Within ML-r2SCAN meta-GGA, LaPt4Sr (F-43m) is found to have an intrinsic resistivity at 300 K of 31.5 μΩ cm.
Within ML-r2SCAN meta-GGA, Al2GeZn2 (I4/mmm) is found to have an intrinsic resistivity at 300 K of 8.9 μΩ cm.
Within ML-r2SCAN meta-GGA, OsTeTm4 (Pnma) is found to have an intrinsic resistivity at 300 K of 150 μΩ cm.
BaGePt2 (Pmmn) was studied in ML-r2SCAN meta-GGA, where its intrinsic resistivity at 300 K equals 25.7 μΩ cm.
Within ML-GGA-PBEsol, Ag3Y7 (P6_3mc) is found to have an intrinsic resistivity at 300 K of 241 μΩ cm.
Within ML-r2SCAN meta-GGA, FeNiSb8V3 (Pn-3) is found to have an intrinsic resistivity at 300 K of 103 μΩ cm.
Within ML-r2SCAN meta-GGA, Ga2InPd2 (P6_3/mmc) is found to have an intrinsic resistivity at 300 K of 10.9 μΩ cm.
ScNb4C4 (C2/m) was studied in ML-GGA-PBEsol, where its intrinsic resistivity at 300 K equals 26.4 μΩ cm.
Ir4Ni3Si12 (F-43m) was studied in ML-GGA-PBEsol, where its intrinsic resistivity at 300 K equals 30.3 μΩ cm.
Gd4Zn9Ga3Pd4 (Pmm2) was studied in ML-GGA-PBEsol, where its intrinsic resistivity at 300 K equals 45.0 μΩ cm.
Within ML-r2SCAN meta-GGA, Fe8NiRh3 (P4/mmm) is found to have an intrinsic resistivity at 300 K of 6.7 μΩ cm.
AlRh2Sc (Fm-3m) was studied in ML-GGA-PBEsol, where its intrinsic resistivity at 300 K equals 7.3 μΩ cm.